NbGa15Bi8P8 (space group C2); ML-HSE06; estimated VBM–CBM gap: 0.33 eV
SrCaTiTe4 (space group P-1, triclinic); ML-HSE06; estimated VBM–CBM gap: 1.51 eV
LaNiAuAs2 (space group P4/nmm, tetragonal); ML-HSE06; estimated VBM–CBM gap: 0.00 eV
LaAlMg (space group P63/mmc); ML-HSE06; estimated VBM–CBM gap: 0.00 eV
K4UAs3S8 (space group R-3m, rhombohedral); ML-HSE06; estimated VBM–CBM gap: 1.97 eV
Sc4GaSi7Ni7Bi14S44 (space group P4mm, tetragonal); ML-HSE06; estimated VBM–CBM gap: 0.63 eV
K2ZnSnO4 (space group P2/m, monoclinic); ML-HSE06; estimated VBM–CBM gap: 3.54 eV
Ba2CaN3 (space group Cmme, orthorhombic); ML-HSE06; estimated VBM–CBM gap: 0.04 eV
Bi3O2SeSCl (space group P4/nmm, tetragonal); ML-HSE06; estimated VBM–CBM gap: 1.27 eV
Na2Ge2Sb2Se5S (space group P2_1, monoclinic); ML-G0W0 with spin-orbit coupling; estimated VBM–CBM gap: 1.68 eV
Ta2NbTe3 (space group Fm-3); ML-HSE06; estimated VBM–CBM gap: 0.00 eV
EuY3Te4 (space group R-3m, rhombohedral); ML-HSE06; estimated VBM–CBM gap: 0.00 eV
LiB6C (space group Amm2, orthorhombic); ML-HSE06; estimated VBM–CBM gap: 2.25 eV
Tl2SiTe2Se (space group P2_1/c, monoclinic); ML-HSE06; estimated VBM–CBM gap: 1.45 eV
LaYCrO6 (space group P-1, triclinic); ML-HSE06; estimated VBM–CBM gap: 3.35 eV
InGa3Ni4Te8 (space group P3m1, trigonal); ML-HSE06; estimated VBM–CBM gap: 0.00 eV
W3MnNi2C (space group Fd-3m, cubic); ML-HSE06; estimated VBM–CBM gap: 0.00 eV
HfSn3O8 (space group P2, monoclinic); ML-HSE06; estimated VBM–CBM gap: 3.99 eV
MgZr3V2AuO5 (space group Pm, monoclinic); ML-HSE06; estimated VBM–CBM gap: 0.00 eV
SnNbSe4 (space group P-1, triclinic); ML-HSE06; estimated VBM–CBM gap: 0.00 eV
MgCd4Ga2Cu2Te9 (space group I-4); ML-DD-r²SCANH with spin-orbit coupling; estimated VBM–CBM gap: 1.42 eV
Be5SnN2 (space group P6_3mc, hexagonal); ML-HSE06; estimated VBM–CBM gap: 0.14 eV
CuCrF6 (space group R-3, rhombohedral); ML-HSE06; estimated VBM–CBM gap: 1.87 eV
MgRe2N4 (space group P-3m1, trigonal); ML-HSE06; estimated VBM–CBM gap: 0.10 eV
Sr3BiO3I3 (space group P2_1/c, monoclinic); ML-HSE06; estimated VBM–CBM gap: 4.50 eV
Ra2CuUO6 (space group Fm-3m, cubic); ML-HSE06; estimated VBM–CBM gap: 3.13 eV
KRb7Ba8As8 (space group P-1, triclinic); ML-HSE06; estimated VBM–CBM gap: 1.17 eV
La24CeTi11O60 (space group Pm, monoclinic); ML-HSE06; estimated VBM–CBM gap: 4.16 eV
ZnIn3As3Te (space group Ibam); ML-evGW0; estimated VBM–CBM gap: 0.77 eV
K4H2Se (space group I41/amd); ML-HSE06; estimated VBM–CBM gap: 3.95 eV
CdTiN2 (space group Pna21); ML-HSE06; estimated VBM–CBM gap: 3.07 eV
Ca2ZrVO6 (space group C2/m, monoclinic); ML-HSE06; estimated VBM–CBM gap: 2.54 eV